Estimates from a network trained on simulations for known or invented materials

- TiAl on SiGe(110): ML-r2SCAN interfacial energy γ 0.36 J/m2
- HfNi2Ga on AlGaN2(000-1): ML-r2SCAN interfacial energy γ 0.52 J/m2
- HfPd3 on SiGe(110): ML-r2SCAN interfacial energy γ 0.94 J/m2
- ZrW<sub>2</sub>/GaP(001): ML-r2SCAN interfacial energy γ -0.05 J/m2
- ErSi/Ge(110): ML-r2SCAN interfacial energy γ 0.01 J/m2
- Zr<sub>3</sub>Cu<sub>4</sub>Si<sub>2</sub>/BeTe(001): ML-r2SCAN interfacial energy γ 0.61 J/m2
- LaPt<sub>2</sub>/diamond(001): ML-r2SCAN interfacial energy γ 4.33 J/m2
- TaB/GaN(0001): ML-r2SCAN interfacial energy γ 1.69 J/m2
- PdIn/Si(110): ML-r2SCAN interfacial energy γ 0.62 J/m2
- SrVO<sub>3</sub>/Si(001), with Ge segregation: ML-r2SCAN interfacial energy γ -1.23 J/m2
- CuS/GaAs(110): ML-r2SCAN interfacial energy γ 0.44 J/m2
- YAg/AlP(001): ML-r2SCAN interfacial energy γ -0.64 J/m2
- Au3Cu on ZnO(000-1): ML-r2SCAN interfacial energy γ 1.00 J/m2
- Nb<sub>6</sub>C<sub>5</sub>/ZnO(10-10): ML-r2SCAN interfacial energy γ 0.31 J/m2
- Hf<sub>2</sub>Ni/Si(110): ML-r2SCAN interfacial energy γ -0.18 J/m2
- VH2 on α-Ga2O3(0001): ML-r2SCAN interfacial energy γ 0.02 J/m2
- Ti<sub>2</sub>N/InGaP<sub>2</sub>(001): ML-r2SCAN interfacial energy γ 0.42 J/m2
- VP/Ga<sub>2</sub>AsP(110): ML-r2SCAN interfacial energy γ 1.56 J/m2
- WIr<sub>3</sub>/AlGaN<sub>2</sub>(10-10): ML-r2SCAN interfacial energy γ 2.69 J/m2
- RuZn<sub>3</sub>/AlGaAs<sub>2</sub>(001): ML-r2SCAN interfacial energy γ 0.91 J/m2
- Nb3Ir on O-terminated diamond(110): ML-r2SCAN interfacial energy γ -2.01 J/m2
- Y<sub>3</sub>Ge<sub>5</sub>/ZnO(000-1): ML-r2SCAN interfacial energy γ -3.99 J/m2
- ScIn<sub>3</sub>/4H-SiC(000-1): ML-r2SCAN interfacial energy γ 1.30 J/m2
- W<sub>5</sub>Si<sub>3</sub>/Si(001), with Pd segregation: ML-r2SCAN interfacial energy γ 1.20 J/m2
- ZrRu<sub>2</sub>/BeTe(001): ML-r2SCAN interfacial energy γ 0.63 J/m2
- Cr<sub>3</sub>Ge/AlGaAs<sub>2</sub>(110): ML-r2SCAN interfacial energy γ 1.81 J/m2
- ScAl<sub>3</sub>/InAlAs<sub>2</sub>(001): ML-r2SCAN interfacial energy γ 0.45 J/m2
- Pt<sub>7</sub>Cu/In<sub>2</sub>AsP(110): ML-r2SCAN interfacial energy γ -0.28 J/m2
- PtGa<sub>2</sub>/SiGe(001): ML-r2SCAN interfacial energy γ 0.77 J/m2
- ZrH on Si(111), with segregated Sc: ML-r2SCAN interfacial energy γ -0.53 J/m2
- Ni<sub>2</sub>Ge/InP(001): ML-r2SCAN interfacial energy γ 0.84 J/m2
- Er/InP(001): ML-r2SCAN interfacial energy γ -3.46 J/m2